| Crystal | Space group | Case | Method | Work function [eV] |
|---|---|---|---|---|
| ThRuH2 | P-6m2 | (11-23) facet | ML-r2SCAN | 3.32 |
| Hf5S | C2/m | (10-1) facet | ML-r2SCAN | 3.60 |
| RhGa3O8 | P2/m | (100) facet | ML-r2SCAN+rVV10 | 7.14 |
| ScSi3 | I4/mmm | (104) facet | ML-r2SCAN | 4.20 |
| PdGaSb2 | Fm-3m | (110) facet | ML-r2SCAN+rVV10 | 4.52 |
| Zr3GaN2As | P21/m | (001) facet | ML-r2SCAN | 4.75 |
| Mg4Zn3Ga5Hg3Au3 | R3m | (01-12) surface | ML-r2SCAN+rVV10 | 4.19 |
| NbZr4TaSi4 | P4/m | (211) facet | ML-r2SCAN | 3.89 |